This document contains no calculations or measurements, only machine-learned estimates of what each named method would give. Some random noise has been added.

In the estimated HSE06 hybrid DFT description of the $\mathrm{Cl_{P}}$–$\mathrm{S_{i}}$ pair in zinc-blende GaP (F$\bar{4}$3m), the association energy (energy cost of separating the pair) for neutral defects is about 2.3 eV.
In the estimated HSE06 hybrid DFT description of the Cr adatom and Mg substituting for W in adjacent positions in the WS2 monolayer lattice, the association energy (energy released on pairing, with all species neutral) is 4.78 eV.
Using estimated HSE06 hybrid DFT, we find that the binding energy (positive if they attract) (between neutral defects) for interstitial H next to interstitial Sc in wurtzite BeO (P63mc) is 1.06 eV.
System: interstitial Nb next to interstitial Pd in ZnTe (F-43m); functional: estimated HSE06 hybrid DFT; binding energy of the complex for neutral defects (> 0 is attractive): 1.41 eV.
In estimated HSE06 hybrid DFT, the E_bind (neutral defects, isolated defects minus complex) associated with Te on C's site next to interstitial C in 4H-SiC (P63mc) is about 1.61 eV.
